Surrogate-model predictions for known or invented materials (not first-principles results):

Crystal  Symmetry  Case  Method  Remark  Result
tetragonal barium sulfate (BaSO4)  P4/nmm, tetragonal  (211) surface plane  ML-r2SCAN+rVV10  -  VBM depth below vacuum 6.72 eV
tetragonal WMo7Cu14Co2Se32  P-42m, tetragonal  -  ML-r2SCAN+rVV10  -  bulk elastic modulus 29.4 GPa
monoclinic Cd2CaRb2S4  C2/m, monoclinic  -  ML-r2SCAN+rVV10  -  hole effective mass mh* 1.34 m0
HfS2(0001) [P-3m1] grown on CoPt(001) [P4/mmm]  -  -  ML-r2SCAN+rVV10  this method failed a lab check  work of separation W_sep 1.58 J/m²
orthorhombic AGS  -  temperature: 300  ML-r2SCAN+rVV10  -  isotropic average of the lattice thermal conductivity tensor at 300 K without isotopic disorder (phonon Boltzmann equation, r2SCAN meta-GGA) 0.92 W/m-K
triclinic C9H12O8Zn  P-1, triclinic  -  ML-r2SCAN+rVV10  -  ΔHf -0.68 eV/atom
monoclinic AlBeZnAgTe4  Pc, monoclinic  (010) surface plane  ML-r2SCAN+rVV10  -  VBM depth below vacuum 5.45 eV
tetragonal ZnCaSrAsP  P4_1, tetragonal  300 K  ML-r2SCAN+rVV10  -  κL (isotopically pure) 2.28 W/m-K
Dy5Tl3  P63/mcm  (0001) surface  ML-r2SCAN  -  work function Φ 3.04 eV
Ni2SbTe  P-6m2  -  ML-r2SCAN  -  shear modulus of elasticity 47.4 GPa
orthorhombic InKCs2Sb2  Ibam, orthorhombic  -  ML-r2SCAN+rVV10  -  ΔHf -0.62 eV/atom
Pm-3m Ca3SnO(110) on P63/mmc Zr2N2S(0001)  -  -  ML-r2SCAN+rVV10  this method failed a lab check  work of separation W_sep 1.00 J/m²
rhombohedral Ti8Zr4Ca3SrN16  R3m, rhombohedral  -  ML-r2SCAN  -  bulk elastic modulus 220 GPa
Cu3TaSe4(100) [P-43m] grown on Ge(110) [Fd-3m], lattice match 4  -  -  ML-r2SCAN+rVV10  this method failed a lab check  work of separation W_sep 0.62 J/m²
tetragonal Ni2V3Al3S12  P4mm, tetragonal  -  ML-r2SCAN  -  ΔHf -0.98 eV/atom
GdVO(PO4)  P-1  -  ML-r2SCAN+U  without LO-TO splitting  highest Γ-point phonon frequency 1057 cm^-1